A fitted model's guesses for materials that may not exist (not first-principles results)

largely disordered Nb3Ru on top of a-HfSiO4 | ML-DFT-r2SCAN (remark: a learned potential made the glass; this method failed a lab check) | effective work function (EWF) 4.13 eV
ordered La2Se0.5S2.5 (Immm, No. 71), Se vacancy migration, ion charge: 1, path: the easiest | ML-r²SCAN+rVV10 on a learned potential's paths | migration energy barrier 1.63 eV